A fitted model's guesses for materials that may not exist.

Formula, Space group, System, Theory, Migration barrier [eV]
Cu5NbPd6, Cmmm, "niobium interstitial migration, path: the easiest", ML-r2SCAN on a learned potential's paths, 1.01
Mg4MnTiO8, P2/m, "O migration by the vacancy mechanism, charge: -2, path: the easiest", ML-r2SCAN+U on a learned potential's paths, 1.17
Si5Y2, P4/mmm, "silicon interstitial migration, path: the easiest", ML-r2SCAN on a learned potential's paths, 0.38
NiP4, P-1, "P migration by the vacancy mechanism, path: the easiest", ML-r2SCAN on a learned potential's paths, 0.69
Al8Zn5, I-43m, "aluminum vacancy migration, path: the easiest", ML-r2SCAN on a learned potential's paths, 0.54
N4Si3, R3c, "nitrogen interstitial migration, ion charge: 2, path: the easiest", ML-HSE06 on a learned potential's paths, 1.34
Ga2Ta, P63/mmc, "gallium vacancy migration, path: the easiest", ML-r2SCAN on a learned potential's paths, 0.51
Cu2CdGeS4, I-42m, "Cu migration by the vacancy mechanism, charge: 1, path: the easiest", ML-r2SCAN on a learned potential's paths, 1.10
SiTe2, R3m, "Te migration by the vacancy mechanism, path: the easiest", ML-r2SCAN+rVV10 on a learned potential's paths, 0.67
F6MoNaRb2, Fm-3m, "fluorine vacancy migration, ion charge: -1, path: the easiest", ML-r2SCAN+U on a learned potential's paths, 0.51
Be6PdO8, Fm-3m, "Be migration by the interstitial mechanism, charge: 2, path: the easiest", ML-HSE06 on a learned potential's paths, 1.37
Cu2O2, P63/mmc, "copper vacancy migration, ion charge: 1, path: the easiest", ML-HSE06 on a learned potential's paths, 0.74
CaO, Fm-3m, "oxygen vacancy migration, ion charge: -3, path: the easiest", ML-r2SCAN on a learned potential's paths, 2.04
Ag2MgSiTe4, I-42m, "silver vacancy migration, ion charge: 1, path: the easiest", ML-r2SCAN+rVV10 on a learned potential's paths, 0.58
AlAu3Hf, Pm-3m, "hafnium vacancy migration, path: the easiest", ML-r2SCAN on a learned potential's paths, 1.73
NiO5Zr2, C2/c, "oxygen interstitial migration, ion charge: 1, path: the easiest", ML-r2SCAN+U on a learned potential's paths, 1.21